- monoclinic Ag2MnF8 [C2/m, No. 12]: ML-r2SCAN+U electron effective mass m* 2.1 mₑ